Approximate values from a learned model for real and hypothetical materials

crystal	theory	remark	hole barrier [eV]
V3Si contact to 4H-SiC (0001)	ML-r²SCAN with HSE06 band edges	this method failed a lab check	2.16
MoPt2Si3 on GaN(10-10)	ML-r²SCAN with HSE06 band edges	this method failed a lab check	2.47
Lu contact to diamond (111)	ML-r²SCAN with HSE06 band edges	this method failed a lab check	1.21
VIr3 contact to AlGaAs2 (001)	ML-r²SCAN with HSE06 band edges	this method failed a lab check	0.80
C49-NbFe2 contact to GaAs (001)	ML-r²SCAN with HSE06 band edges	this method failed a lab check	0.60
TaNi2Ga contact to Ge (110)	ML-r²SCAN with HSE06 band edges	this method failed a lab check	0.13
PtTe contact to 6H-SiC (0001)	ML-r²SCAN with HSE06 band edges	this method failed a lab check	2.00
TaC contact to 3C-SiC (110)	ML-r²SCAN with HSE06 band edges	this method failed a lab check	1.85
MoP contact to ZnO (0001)	ML-r²SCAN with HSE06 band edges	this method failed a lab check	2.80
IrSn contact to ZnSe (001)	ML-r²SCAN with HSE06 band edges	this method failed a lab check	1.12
LaSn3 contact to AlN (0001)	ML-r²SCAN with HSE06 band edges	this method failed a lab check	3.38
MoN contact to Si (111)	ML-r²SCAN with HSE06 band edges	this method failed a lab check	0.71